These calculated values have been blurred a little, so none is exact

## hexagonal BN, O diffusing interstitially, neutral
approximate r²SCAN results
migration energy for two-dimensional diffusion in the (0 0 1) plane: 0.32 eV

## wurtzite GaN, Al diffusing interstitially, +1 charge state
approximate HSE06 results
migration energy for two-dimensional diffusion in the (0 0 1) plane: 1.03 eV

## monoclinic HfO2, P diffusing interstitially, -1 charge state
approximate r²SCAN results
migration energy for two-dimensional diffusion in the (1 0 0) plane: 1.02 eV

## hexagonal La2O3, diffusion of La-site Sn via La vacancies, -2 charge state
approximate HSE06 results
migration energy for two-dimensional diffusion in the (0 0 1) plane: 1.41 eV

## rhombohedral LiTaO3, diffusion of O-site C via O vacancies, neutral
approximate r²SCAN results
remark: The lowest form's or the saddle's largest moves, in the smaller cell and then in HSE06, add up to over 0.8 Å, so HSE06's value is less sure
migration energy for two-dimensional diffusion in the (0 0 1) plane: 2.22 eV

## HfSiO4 (I41/amd), S migration by the interstitial mechanism, zircon-type, charge -2
approximate HSE06 results
remark: In r2SCAN a form with the displaced host atom further from the guest, or the host further rearranged, lies up to 0.7 eV below the lowest compact form
ΔE_m ([0 0 1] direction): 0.08 eV

## 4H-SiC, diffusion of Si-site Ga via Si vacancies, -1 charge state, unpaired electrons: 2
approximate r²SCAN results
migration energy for two-dimensional diffusion in the (0 0 1) plane: 4.94 eV

## zinc-blende ZnS, diffusion of Zn-site Cu via Zn vacancies, -2 charge state, unpaired electrons: 1
approximate r²SCAN results
three-dimensional migration energy: 1.68 eV